Estimates for ideal, clean interfaces

Formula, Theory, Remark, Result
P4/mmm MnPt(110) on P6/mmm NbAu2(10-11), ML-r2SCAN+rVV10, -, ideal work of separation (W_sep) 3.57 J/m²
Ce(001)/NiSi(011), ML-r2SCAN+rVV10, "this method has passed no lab check, and failed one on pairs that react", separation work 3.34 J/m²
orthorhombic VB(010) with a hexagonal PdTe(0001) overlayer, ML-r2SCAN+rVV10, -, ideal work of separation (W_sep) 3.62 J/m²
orthorhombic AlGaN2(010) [wurtzite (10-10)] with a C15 PrMg2(111) overlayer, ML-r2SCAN+rVV10, this method failed a lab check: work of separation, ideal work of separation (W_sep) 2.64 J/m²
antifluorite K2S(110) with a hexagonal YCu5(10-10) overlayer, ML-r2SCAN+rVV10, this method failed a lab check: work of separation, ideal work of separation (W_sep) 0.82 J/m²
Re(0001) on Y-ended YB2(11−21) (aluminium diboride structure), ML-r2SCAN+rVV10, "this method has passed no lab check, and failed one on pairs that react", separation work 2.57 J/m²
monoclinic Pt3Si(11-1) with a cubic MgAu(100) overlayer, ML-r2SCAN+rVV10, -, ideal work of separation (W_sep) 3.03 J/m²
β-ThCl4(001) with an α-Pt2Si(100) overlayer, ML-r2SCAN+rVV10, this method failed a lab check: work of separation, ideal work of separation (W_sep) 0.51 J/m²